{"compound": "Fm-3m Na2O(110) on Fd-3m Ge(110)", "method": "ML-r2SCAN+rVV10 with HSE06 band edges", "valence offset (film less substrate) [eV]": -3.61}
{"compound": "F-43m SiC(111)A on P63mc InN(0001)A", "method": "ML-r2SCAN+rVV10 with HSE06 band edges", "valence offset (film less substrate) [eV]": 0.14}
{"compound": "I-4 BPO4(100) on I-42d CuGaS2(110)", "method": "ML-r2SCAN+rVV10 with HSE06 band edges", "valence offset (film less substrate) [eV]": -6.12}
{"compound": "Fm-3m NaCl(110) on C2/m In2Ge2O7(010)", "method": "ML-r2SCAN+rVV10 with HSE06 band edges", "valence offset (film less substrate) [eV]": -0.01}
{"compound": "rubidium hydride (100) on top of rhombohedral lanthanum aluminate (01-12)", "method": "ML-r2SCAN+rVV10 with HSE06 band edges", "valence offset (film less substrate) [eV]": 0.58}
{"compound": "F-43m GaN(110) on F-43m InP(110)", "method": "ML-r2SCAN+rVV10 with HSE06 band edges", "valence offset (film less substrate) [eV]": -1.13}
{"compound": "thallium bromide (110) on top of manganese telluride (10-10)", "method": "ML-r2SCAN+rVV10 with HSE06 band edges", "valence offset (film less substrate) [eV]": -1.16}
{"compound": "lanthanum copper oxyselenide (100) on top of barium stannate (100)", "method": "ML-r2SCAN+rVV10 with HSE06 band edges", "valence offset (film less substrate) [eV]": 2.42}
{"compound": "cuprous oxide (110) on top of cubic carbon (110)", "method": "ML-r2SCAN+rVV10 with HSE06 band edges", "valence offset (film less substrate) [eV]": 0.59}
{"compound": "Ca₅P₃O₁₂F (0001) on top of calcium bromide (010)", "method": "ML-r2SCAN+rVV10 with HSE06 band edges", "valence offset (film less substrate) [eV]": -0.96}
{"compound": "Pnma Sb2Se3(101) on P63mc AlN(10-10), fit 2", "method": "ML-r2SCAN+rVV10 with HSE06 band edges", "valence offset (film less substrate) [eV]": 1.49}
{"compound": "BaHfN₂ (001) on top of MgPdF₆ (21-3-2)", "method": "ML-r2SCAN+rVV10 with HSE06 band edges", "valence offset (film less substrate) [eV]": 2.93}
{"compound": "orthorhombic barium titanate (100) on top of BeO₂H₂ (001)", "method": "ML-r2SCAN+rVV10 with HSE06 band edges", "valence offset (film less substrate) [eV]": 1.33}
{"compound": "praseodymium scandate (100) on top of potassium selenide (110), coincidence cell 2", "method": "ML-r2SCAN+rVV10 with HSE06 band edges", "remark": "4f levels left out", "valence offset (film less substrate) [eV]": -1.45}
{"compound": "cobalt(II,III) oxide (100) on top of Ca₄Bi₂O (001)", "method": "ML-r2SCAN+rVV10 with HSE06 band edges", "valence offset (film less substrate) [eV]": -2.41}
{"compound": "copper indium sulfide (101) on top of iron monosilicide (110)", "method": "ML-r2SCAN+rVV10 with HSE06 band edges", "valence offset (film less substrate) [eV]": -0.19}